Surrogate-model predictions

Task: estimate the estimated r2SCAN+rVV10 result for Ba₂SnO₄ (001)/Sr₂Ge (001).
Answer: work of separation 0.84 J/m^2

Task: estimate the estimated r2SCAN+rVV10 result for FeNi₃ (100)/NaCl (100) (remark: this method failed a lab check: work of separation).
Answer: work of separation 0.43 J/m^2

Task: estimate the estimated r2SCAN+rVV10 result for MnGa (001)/ScAuSn (110) (remark: this method failed a lab check: work of separation).
Answer: work of separation 2.82 J/m^2

Task: estimate the estimated r2SCAN+rVV10 result for Ti(0001) on Ni2Si(101) (Co2Si structure) (remark: this method has passed no lab check, and failed one on pairs that react).
Answer: work of separation 4.69 J/m^2

Q: What does estimated r2SCAN+rVV10 give for Pnma PdSi(111) on Fdd2 Ag2O3(110) (remark: this method failed a lab check: work of separation)?
A: The work of separation is 5.27 J/m^2.

Task: estimate the estimated r2SCAN+rVV10 result for CuAu₃ (110)/Mo₅Si₃ (110).
Answer: work of separation 3.22 J/m^2

Task: estimate the estimated r2SCAN+rVV10 result for P-6m2 TaN(10-10) on P42/nmc HgI2(001) (remark: this method failed a lab check: work of separation).
Answer: work of separation 0.26 J/m^2

Task: estimate the estimated r2SCAN+rVV10 result for R-3m KLaTe2(0001) on Fm-3m GeTe(111).
Answer: work of separation 0.35 J/m^2

Task: estimate the estimated r2SCAN+rVV10 result for LuRh₂ (110)/trigonal SiO₂ (10-10) (remark: this method failed a lab check: work of separation).
Answer: work of separation 3.13 J/m^2

Task: estimate the estimated r2SCAN+rVV10 result for Al (111)/Ti₅Si₃ (10-10).
Answer: work of separation 3.62 J/m^2

Task: estimate the estimated r2SCAN+rVV10 result for Li (110)/TaIrTe₄ (001).
Answer: work of separation 1.17 J/m^2

Task: estimate the estimated r2SCAN+rVV10 result for Ti-terminated Ti₃AlC₂ (0001) (312 MAX type) with a Cu (111) overlayer (remark: this method has passed no lab check, and failed one on pairs that react).
Answer: work of separation 4.12 J/m^2

Q: What does estimated r2SCAN+rVV10 give for GaF₃ (0001)/BaCu₂Se₂ (001)?
A: The work of separation is 1.32 J/m^2.

Task: estimate the estimated r2SCAN+rVV10 result for VS₄ (11-1)/InSb (111)A.
Answer: work of separation 0.39 J/m^2

Task: estimate the estimated r2SCAN+rVV10 result for Na₃P (0001)/SrCuAs (10-10).
Answer: work of separation 0.99 J/m^2

Task: estimate the estimated r2SCAN+rVV10 result for Ni₃P (110)/Au (111).
Answer: work of separation 2.17 J/m^2

Task: estimate the estimated r2SCAN+rVV10 result for Zr(0001) on LaGaO3(120) (orthorhombic perovskite structure) (remark: this method failed a lab check: a work of adhesion's change between two substrates).
Answer: work of separation 2.94 J/m^2

Task: estimate the estimated r2SCAN+rVV10 result for TiB (101) (FeB type) with a Ca (111) overlayer (remark: this method has passed no lab check, and failed one on pairs that react).
Answer: work of separation 2.22 J/m^2

Q: What does estimated r2SCAN+rVV10 give for Fd-3m TiW(111) [bcc (111)] on Fm-3m Rh(100)?
A: The work of separation is 5.89 J/m^2.

Task: estimate the estimated r2SCAN+rVV10 result for ZrB₁₂ (100)/YN (100) (remark: this method failed a lab check: work of separation).
Answer: work of separation 1.99 J/m^2

Q: What does estimated r2SCAN+rVV10 give for LuIr₂ (100)/ZrB₁₂ (100)?
A: The work of separation is 4.87 J/m^2.

Task: estimate the estimated r2SCAN+rVV10 result for In₂O₃ (0001) (corundum structure) with a Sn (100) overlayer (remark: this method failed a lab check: a work of adhesion's change between two substrates).
Answer: work of separation 1.35 J/m^2

Task: estimate the estimated r2SCAN+rVV10 result for Pd (110)/NdCuS₂ (001) (remark: this method failed a lab check: work of separation).
Answer: work of separation 2.21 J/m^2

Task: estimate the estimated r2SCAN+rVV10 result for VH₂ (111)/Pt₂Ge (10-11).
Answer: work of separation 2.28 J/m^2

Task: estimate the estimated r2SCAN+rVV10 result for SnS (100)/SrMg₂Sb₂ (10-11).
Answer: work of separation 0.47 J/m^2

Q: What does estimated r2SCAN+rVV10 give for Cu₃TaS₄ (100)/CaWO₄ (001)?
A: The work of separation is 0.78 J/m^2.

Task: estimate the estimated r2SCAN+rVV10 result for P-3m1 Ti2O(0001) on F-43m ZrCoBi(100) (remark: this method failed a lab check: work of separation).
Answer: work of separation 3.31 J/m^2

Q: What does estimated r2SCAN+rVV10 give for CrB (111)/SrTiO₃ (110) (remark: this method failed a lab check: work of separation)?
A: The work of separation is 1.41 J/m^2.

Q: What does estimated r2SCAN+rVV10 give for YGe (010)/ε-GaSe (0001) (remark: this method failed a lab check: work of separation)?
A: The work of separation is 0.77 J/m^2.

Task: estimate the estimated r2SCAN+rVV10 result for Pm-3m PbTiO3(110) on Pna21 CdP2(100).
Answer: work of separation 0.93 J/m^2

Task: estimate the estimated r2SCAN+rVV10 result for Pnma MoO3(100) on P4/nmm WO3(001).
Answer: work of separation 0.33 J/m^2

Task: estimate the estimated r2SCAN+rVV10 result for RuO₂ (100)/BaAgP (10-10) (remark: this method failed a lab check: work of separation).
Answer: work of separation 1.43 J/m^2